Machine-learning estimates, not calculations

Calculations on Pm3̄m LaPd₃(110) on a Fm3̄m LiBr(100) substrate with ML-r2SCAN+rVV10 (remark: this method failed a lab check: work of separation) yield a work of interfacial separation of 0.65 J m⁻².
Calculations on Fm-3m Co2MnGa(110) on Fm-3m ScAs(100) with ML-r2SCAN+rVV10 yield a work of interfacial separation of 2.3 J m⁻².
With ML-r2SCAN+rVV10, we obtain for P4/nmm TaMoN(001) on a Fm3̄m VH₂(110) substrate a work of interfacial separation of 1.95 J m⁻².
Calculations on Fm-3m Pb(110) on P4/nmm BiOI(001) with ML-r2SCAN+rVV10 (remark: this method failed a lab check: work of separation) yield a work of interfacial separation of 0.34 J m⁻².
Calculations on Cmcm YSi(111) on a Fm3̄m Cu(111) substrate with ML-r2SCAN+rVV10 yield a work of interfacial separation of 2.46 J m⁻².
With ML-r2SCAN+rVV10, we obtain for P63mc MoN(10-10) on P63/mmc Ru(10-10) a work of interfacial separation of 4.54 J m⁻².
Calculations on P4/nmm HfSiS(001) on P63/mmc NiSb(0001) with ML-r2SCAN+rVV10 yield a work of interfacial separation of 1.82 J m⁻².
With ML-r2SCAN+rVV10, we obtain for Fm3̄m InTe(111) on a P3̄m1 Ta₂C(0001) substrate a work of interfacial separation of 2.48 J m⁻².
Calculations on I4/mcm W5Si3(110) on Pm-3m SmRh(111) with ML-r2SCAN+rVV10 yield a work of interfacial separation of 3.86 J m⁻².
Calculations on Ca(111)/MgB₂(101̄1) with ML-r2SCAN+rVV10 (remark: this method has passed no lab check, and failed one on pairs that react) yield a work of separation (WoS) of 1.79 J m⁻².
Calculations on Im3̄m Nb(110) on a Pnma Li₃PO₄(110) substrate with ML-r2SCAN+rVV10 (remark: this method failed a lab check: work of separation) yield a work of interfacial separation of 0.81 J m⁻².
With ML-r2SCAN+rVV10, we obtain for R-3c ScBO3(10-14) on I-42m Ag2BaGeS4(001) a work of interfacial separation of 0.45 J m⁻².
With ML-r2SCAN+rVV10, we obtain for Cd(0001)/Al-terminated Ta₂AlC(0001) (remark: this method has passed no lab check, and failed one on pairs that react) a work of separation (WoS) of 1.75 J m⁻².
Calculations on I4/mcm TiSb₂(110) on a P3̄m1 HfS₂(0001) substrate with ML-r2SCAN+rVV10 (remark: this method failed a lab check: work of separation) yield a work of interfacial separation of 0.31 J m⁻².
Calculations on Pnma NiGe(101) on a Pm3̄m TbMg(110) substrate with ML-r2SCAN+rVV10 yield a work of interfacial separation of 2.74 J m⁻².
Calculations on Au(111)/LaScO₃(100) with ML-r2SCAN+rVV10 (remark: this method failed a lab check: a work of adhesion's change between two substrates) yield a work of separation (WoS) of 0.93 J m⁻².
Calculations on Fm3̄m ErSb(100) on a Pm3̄m MgAu(110) substrate with ML-r2SCAN+rVV10 yield a work of interfacial separation of 1.2 J m⁻².
Calculations on I4/mmm In(001) on a C2/m NbTe₂(101̄) substrate with ML-r2SCAN+rVV10 yield a work of interfacial separation of 0.59 J m⁻².
Calculations on P6/mmm ThNi₂(101̄0) on a Cmc2₁ Sr₂Nb₂O₇(010) substrate with ML-r2SCAN+rVV10 (remark: this method failed a lab check: work of separation) yield a work of interfacial separation of 1.94 J m⁻².
With ML-r2SCAN+rVV10, we obtain for P6₃/mmc Zr₃Al₃C₅(0001) on a P6₃/mmc Hf(101̄0) substrate a work of interfacial separation of 3.09 J m⁻².
With ML-r2SCAN+rVV10, we obtain for P21/m MoTe2(001) on P63mc CdS(10-10) (remark: this method failed a lab check: work of separation) a work of interfacial separation of 0.28 J m⁻².
Calculations on Fd3̄m MgAl₂O₄(100) on a Fm3̄m Na₂Se(111) substrate with ML-r2SCAN+rVV10 yield a work of interfacial separation of 1.09 J m⁻².
With ML-r2SCAN+rVV10, we obtain for P6/mmm LaGa2(10-12) on Pm-3m Cu3Au(100) a work of interfacial separation of 2.64 J m⁻².
With ML-r2SCAN+rVV10, we obtain for P6₂22 NbGe₂(0001) on a P3̄m1 Ge₂Sb₂Te₅(0001) substrate (remark: this method failed a lab check: work of separation) a work of interfacial separation of 1.07 J m⁻².